Q: What does ML-r2SCAN give for a (110)-oriented surface of La6CBi2N (No. 225)?
A: The surface energy σ is 0.78 J/m^2.

Task: estimate the ML-HSE06 result for a (100)-oriented surface of ZnLaPO (No. 129) (from the bulk band edges).
Answer: ionisation energy 4.13 eV

Q: What does ML-r2SCAN give for the crystalline Rh3Be/Al2O3 interface (remark: a learned potential made the glass; this method failed a lab check)?
A: The effective work function of the metal on the dielectric is 4.93 eV.

Q: What does ML-r²SCAN+U+rVV10 give for KCoMnCl6 (P1)?
A: The heat of formation is -1.37 eV/atom.

Q: What does ML-r²SCAN+D3 give for a-Ge0.12Si0.15As0.29Te0.44 (remark: a learned potential made the glass)?
A: The formation energy is 0.07 eV/atom.

Q: What does ML-HSE06 give for Sb2Te3 (P-3c1)?
A: The electronic part of the relative permittivity (εel) is 28.7.

Q: What does ML-r²SCAN+rVV10 give for Pnnm OsSb2(010) on Fm-3m TiN(100) (remark: this method failed a lab check)?
A: The work of interfacial separation is 1.02 J/m^2.

Task: estimate the ML-r²SCAN+rVV10 result for NiPdAs4 (P2/c).
Answer: bulk modulus B0 122 GPa

Q: What does ML-r²SCAN+rVV10 give for the PtTe(0001)/CdTe(111)A interface, lattice match 2 (remark: this method failed a lab check)?
A: The work of interfacial separation is 0.37 J/m^2.

Q: What does ML-r2SCAN give for a (101)-oriented surface of GaNiF7 (No. 51)?
A: The ionisation energy is 9.43 eV.

Task: estimate the ML-r2SCAN result for a (111)-oriented surface of AgBaTeF (No. 129) (from the bulk band edges).
Answer: ionisation energy 4.08 eV

Q: What does ML-r2SCAN give for ZnCa3La2 (No. 194)?
A: The predicted bandgap energy is 0.00 eV.

Q: What does ML-r²SCAN+rVV10 with HSE06 band edges give for Fm-3m Au(111) on Cmc21 Ge2ON2(100) (remark: this method failed a lab check)?
A: The Schottky barrier height for electrons is 2.45 eV.

Task: estimate the ML-r²SCAN+rVV10 result for Ag3Y2AsS6 (No. 161).
Answer: hole effective mass mh* 0.53 m_e

Task: estimate the ML-r²SCAN+rVV10 result for the rock salt-structured KBr(110)–Ca(111) interface (remark: this method failed a lab check).
Answer: work of separation (WoS) 0.34 J/m^2

Q: What does ML-r²SCAN+rVV10 give for C19H13ClN2O2 (No. 2)?
A: The predicted bandgap energy is 2.38 eV.